Estimated by a model fitted to DFT

monoclinic hafnium(IV) oxide (P2₁/c), pair made of a Na atom occupying a Hf lattice site and a Nb atom occupying a Hf lattice site (NaHf–NbHf) by ML-estimated HSE → pair binding energy for (Na_{Hf}-Nb_{Hf}) (q = 0) formed from Na_{Hf} (q = -1) + Nb_{Hf} (q = +1) (energy released on pairing) 0.44 eV